Estimated by a model fitted to DFT

θ-Al2O3, Na_Al substitution beside Cl replacing an O atom | surrogate HSE06 | fixed-charge binding energy (q = +2) 0.97 eV
orthorhombic Si2N2O, S interstitial in the +2 charge state | ML-predicted HSE06 | migration enthalpy 1.01 eV
β-Si3N4, Ca on Si's site next to Na on Si's site | surrogate HSE06 (remark: shallow levels aren't counted) | transition level above valence band (0/-1) 1.13 eV
monoclinic HfO2, F_O-Na_Hf complex | ML-estimated HSE06 (remark: shallow levels aren't counted) | transition level for +2/+1 relative to the VBM 0.29 eV
low quartz (SiO2), interstitial K immediately neighbouring P at a site normally held by Si | ML-predicted HSE06 | binding energy when E_F lies at the valence band's top -1.16 eV
Ge-I, interstitial Be paired with a Cl interstitial | ML-HSE06 | association energy for Be_i(0) + Cl_i(+1) → Be_i–Cl_i(+1) 1.14 eV
GaN (space group P63mc), W_Ga–V_Ga complex carrying total charge 0, wurtzite | estimated r2SCAN | energy barrier for diffusion (excluding formation) 2.91 eV
2H-WSe2, Ti substituting for W and the V_Se defect on neighbouring sites | ML-HSE06 | binding energy evaluated at the conduction band's bottom -0.08 eV
3C-SiC, Cl on Si's site next to Ru on Si's site | ML-HSE06 | fixed-charge binding energy (q = +3) -0.1 eV
wurtzite AlN, nearest-neighbour configuration of a single Sn atom replacing Al and O occupying one N site | surrogate HSE06 | charge-conserving binding energy for O_N(+1) + Sn_Al(+1) → O_N–Sn_Al(+2) -0.88 eV
zinc-blende GaAs, single P atom replacing Ga next to an interstitial Li atom | estimated HSE06 | charge-neutral pair binding energy 0.39 eV
diamond cubic Si (space group Fd-3m), empty Si lattice site and the Fe_i defect on neighbouring sites | ML-HSE06 (remark: shallow levels aren't counted) | 0/-1 level, VBM-referenced 0.81 eV
bixbyite In2O3, interstitial Li next to interstitial Ni | ML-estimated HSE06 (remark: shallow levels aren't counted) | thermodynamic +2/+1 level above the valence band 2.01 eV
zircon, ZrSiO4, substitutional S on the O sublattice next to a Zr_Si substitution | ML-estimated HSE06 (remark: shallow levels aren't counted) | ε(+4/+2) measured down from the conduction band edge 5.39 eV
monoclinic zirconium dioxide (space group No. 14), complex formed by interstitial vanadium and a F-on-O substitution | surrogate HSE06 hybrid DFT (remark: shallow levels aren't counted) | ε(3+/2+) − Ev 3 eV
diamond, interstitial Cu next to interstitial Cu | ML-estimated HSE06 (remark: shallow levels aren't counted) | location of ε(+1/0) above the valence band edge 2.27 eV
InGaZnO4 (space group P2/m), Se on O's site next to a vacancy of In, an ordered alloy | estimated HSE06 | association energy for Se_O(+3) + v_In(0) → Se_O–v_In(+3) 5.72 eV
rutile GeO2 (space group P42/mnm), complex of C substituting for Ge and Y replacing a Ge atom | surrogate HSE06 | binding energy (positive if they attract) (Fermi level at mid-gap) 0.78 eV
bixbyite Y2O3, nearest-neighbour configuration of La substituting for Y and the Si-on-Y substitution | ML-HSE06 | binding energy (positive if they attract) (La_Y(0) + Si_Y(-2) → La_Y–Si_Y(-2)) 0.26 eV
hexagonal La2O3, Ga on La's site next to Si on La's site | surrogate HSE06 | binding energy (positive if they attract) (Ga_La(-2) + Si_La(-1) → Ga_La–Si_La(-3)) 0.44 eV
β-Ga2O3, interstitial Mn directly beside In on the Ga sublattice | ML-estimated HSE06 | energy lowering upon pairing, In_Ga(0) + Mn_i(+3) → In_Ga–Mn_i(+3) -0.09 eV
tetragonal rutile SnO2, nearest-neighbour configuration of substitutional La on the Sn site and C substituting for O | ML-predicted HSE06 (remark: shallow levels aren't counted) | transition level above valence band (+3/+1) 2.02 eV